Calculated results with some random noise added

| formula | symmetry | system | theory | remark | result |
|---|---|---|---|---|---|
| β-silicon nitride | - | complex of P incorporated on the Si sublattice and Hf incorporated on the Si sublattice | approximate DFT-HSE06 | - | binding energy for Hf_{Si} (q = 0) + P_{Si} (q = +1) -> (Hf_{Si}–P_{Si}) (q = +1) (energy released on pairing) 0.31 eV |
| diamond cubic silicon | - | complex of a substitutional Ga atom and a substitutional Bi atom | approximate DFT-HSE06 | - | binding energy for E_F at the CBM (energy released on pairing) 0.4 eV |
| HfZrO₄ (HZO) | Pc, monoclinic | complex of the O self-interstitial and H at an interstitial site, compositionally ordered alloy | approximate DFT-HSE06 | - | binding energy for E_F at midgap (energy released on pairing) 0.46 eV |
| HfO₂ (hafnium oxide) | Pca2₁, orthorhombic | complex of Y incorporated on the Hf sublattice and Sr incorporated on the Hf sublattice | approximate DFT-HSE06 | the host may rearrange around Sr_Hf(+1) | binding energy for Sr_{Hf} (q = +1) + Y_{Hf} (q = -1) -> (Sr_{Hf}–Y_{Hf}) (q = 0) (energy released on pairing) 0.84 eV |
| tetragonal strontium titanate | I4/mcm, tetragonal | complex of Nb incorporated on the Ti sublattice and F incorporated on the O sublattice | approximate DFT-HSE06 | sensitive to the host's soft mode; the perfect host can distort, which the reference lacks | binding energy for E_F at the CBM (energy released on pairing) -0.74 eV |
| diamond-cubic germanium | - | In–vacancy pair | approximate DFT-HSE06 | - | binding energy for In_{Ge} (q = -1) + V_{Ge} (q = -2) -> (In_{Ge}–V_{Ge}) (q = -3) (energy released on pairing) 1.05 eV |
| alpha-quartz silica | P3₂21, trigonal | complex of Zr incorporated on the Si sublattice and Zr incorporated on the Si sublattice | approximate DFT-HSE06 | - | binding energy for Zr_{Si} (q = 0) + Zr_{Si} (q = 0) + h⁺ -> (Zr_{Si}–Zr_{Si}) (q = +1) (energy released on pairing) 0.26 eV |
| zinc blende SiGe | F4̄3m, cubic | complex of C incorporated on the Si sublattice and B incorporated on the Ge sublattice, compositionally ordered alloy | approximate DFT-HSE06 | B_Ge–C_Si(-1) can rearrange into a lower defect; C_Si(0) can rearrange into a lower defect | binding energy for E_F at the VBM (energy released on pairing) -0.68 eV |